Approximate values from a learned model for known or invented materials:

compound	symmetry	theory	mean sound velocity v_m [km/s]
Ta3CuN	Cmcm	ML-r2SCAN	3.0
CaAu2In2	Pm	ML-r2SCAN	1.7
Co1 Cu1 Pt6	Cmmm, No. 65	ML-r2SCAN	2.5
Gd2 O12 W3	R3m, No. 160	ML-r2SCAN	2.1
SrNiAuIn2	P4/nmm	ML-r2SCAN	1.7
Nd2 O5 S2 Si2	I4/mmm, No. 139	ML-r2SCAN	3.9
Ba1 In2 O4	I422, No. 97	ML-r2SCAN+rVV10	2.5
As2 La3 Sb4 Sr3	P-62m, No. 189	ML-r2SCAN+rVV10	2.5
ThTiB4	Cmmm	ML-r2SCAN	5.2
Ge1 Hf2 Li2 Si1	P4mm, No. 99	ML-r2SCAN+rVV10	3.3
Al1 Ir1 S2	Immm, No. 71	ML-r2SCAN+rVV10	3.2
Au1 Hg1 Pt2	P4/mmm, No. 123	ML-r2SCAN	1.5